- SrYGe2Te6 in No. 162: ML-r2SCAN+rVV10 bulk modulus 22.2 GPa
- La3Pt4Si2 in No. 12: ML-DFT (r2SCAN) bulk modulus 111 GPa